Estimates, from a fitted model

Columns: ML-estimated volume per atom [Å³]; ML-estimated formation energy [eV atom⁻¹]
sodium thorium phosphide (Na₂ThP₂) = 24 -1.03
U₂C₂Fe₁₁O₂₅ [No. 1] = 11.6 -1.95
KZr0.6U0.4B5O11F [P21/c] = 12.5 -2.85
thorium oxide (Th₀.₉₂O₀.₀₈) = 31 -0.45
lithium uranium tungsten selenide (Li₂U₄W₄Se₂₅) = 26 -0.75
uranium ytterbium antimonide (UYbSb₃) = 27 -0.79
uranium ruthenium carbide (U₃RuC₄) = 13.5 -0.40
UPBr = 25 -1.44
Rb₂U₃Cl₄O₂₀ = 16.7 -1.55
Li₅UH₃Se₄O₁₉ = 13.0 -1.60
AcNb2Bi6BrO15 = 15.4 -1.99
cesium neptunium chromium oxide (CsNpCrO₆) = 18.0 -2.54
UTe₃Ca₂O₁₁ = 15.3 -2.25
Al₈OU₇ = 20 -0.46
NpTi₂ intermetallic = 19.4 -0.05
thorium boride (ThB) = 19.2 -0.51
H₈AmTi₂BrCl₄O = 15.7 -1.20
UZrBi = 26 -0.48
Ce0.01U0.99Sb2 [P4/nmm] = 27 -0.61
URhPb intermetallic = 22 -0.45
Np₃P₁₂I₂O₁₂ = 19.6 -1.79
Pr₁₀H₁₂Br₂CuU₄O₂ = 18.4 -1.03
Rb2U3Mn0.95Ca0.05O11 = 15.5 -3.01
LiNpH₂SeO₇ = 12.3 -1.80